Compound  Space group  System  Method  Remark  Result
C9H13ClN2O6  P21  -  ML-r2SCAN and r2SCAN+rVV10  -  ε<sub>∞</sub> 2.68
CsF<sub>7</sub>Lu<sub>2</sub>  Cmmm  -  ML-DFT-HSE06  -  ε<sub>∞</sub> 2.17
As<sub>4</sub>Rh<sub>6</sub>Zn  P4/nmm  (112) surface plane  ML-DFT-r2SCAN  -  surface energy γ 1.22 J m-2
CaGeTe<sub>2</sub>  R-3m  -  ML-r2SCAN+rVV10, quasi-harmonic to first order  -  direction-averaged linear expansion coefficient α<sub>L</sub>(300 K) computed with the r2SCAN functional 22.5 ppm/°C
As<sub>4</sub>Hf<sub>7</sub>P<sub>4</sub>Zr<sub>7</sub>  Pmm2  -  ML-r2SCAN+rVV10  -  estimated electronic band gap 0.00 eV
AuCs<sub>5</sub>K<sub>4</sub>  I4/mmm  -  ML-DFT-r2SCAN  -  rigidity modulus 3.60 GPa
Ba<sub>6</sub>Cd<sub>5</sub>F<sub>30</sub>Sr<sub>4</sub>  P2/c  -  ML-r2SCAN+rVV10  -  B<sub>0</sub> 74 GPa
YZn2Ga3  P-1  -  ML-DFT-r2SCAN  -  estimated electronic band gap 0.00 eV
amorphous 46.1Al<sub>2</sub>O<sub>3</sub>-43.8SiO<sub>2</sub>-10.2Y<sub>2</sub>O<sub>3</sub> (mol%)  -  -  an ML model of a learned potential  -  volumetric mass density 3.04 g cm⁻³
GaGdGeO<sub>5</sub>  P3<sub>1</sub>  Al<sub>Ge</sub> defect  ML-DFT-HSE06  further charges may be stable  (0/-) level relative to the valence band maximum 0.98 eV
BHf<sub>2</sub>  F222  -  ML-DFT-r2SCAN  -  electrical resistivity at 300 K 65 uOhm cm
BIn<sub>7</sub>O<sub>12</sub>  C2/c  B<sub>i</sub> defect  ML-r2SCAN with HSE06 band edges  further charges may be stable  (+/0) level relative to the valence band maximum 2.83 eV
V2Ni6W5O25  P-1  -  ML-HSE06, on the structure from r2SCAN+U  -  ε<sub>∞</sub> 4.64
BaO<sub>7</sub>P<sub>2</sub>Zn  P-1  Al<sub>Zn</sub> defect  ML-r2SCAN with HSE06 band edges  further charges may be stable  (+/0) level relative to the valence band maximum 5.58 eV
AlGeNi<sub>3</sub>Si  P2<sub>1</sub>/c  (001) surface plane  ML-DFT-r2SCAN  -  vacuum work function 4.61 eV
Nb2Sb24O41  P222  -  ML-DFT-r2SCAN  -  E<sub>form</sub> -1.49 eV atom⁻¹
a-As<sub>20</sub>Ge<sub>14</sub>S<sub>52</sub>Si<sub>14</sub>  -  -  ML-DFT-HSE06  a learned potential made the glass  estimated energy gap excluding band tails 2.71 eV
HO<sub>2</sub>V  Pc  -  ML-r2SCAN+U  without LO-TO splitting  highest-frequency Γ mode without LO–TO splitting 2843 cm⁻¹
Ba<sub>3</sub>Cu<sub>4</sub>Rh<sub>5</sub>ScSr  P-3c1  -  ML-DFT-r2SCAN  -  E<sub>form</sub> -0.25 eV atom⁻¹
a-H<sub>32</sub>Ti<sub>38</sub>N<sub>23</sub>C<sub>7</sub> (2.007 g/cc)  -  -  ML-r2SCAN+rVV10  a learned potential made the glass  formation energy relative to the pure elements -1.02 eV atom⁻¹
NaAlS2  P-4m2  (001) surface  ML-DFT-r2SCAN  -  surface energy γ 0.44 J m-2
Al<sub>2</sub>LaO<sub>6</sub>Y  Pmc2<sub>1</sub>  -  ML-DFT-r2SCAN  -  E<sub>form</sub> -3.63 eV atom⁻¹
CaN<sub>2</sub>Si  R-3m  -  ML-DFT-HSE06  -  ε<sub>∞</sub> 5.19
Bi3AsTe6  Pm  -  ML-DFT-r2SCAN  -  E<sub>form</sub> -0.16 eV atom⁻¹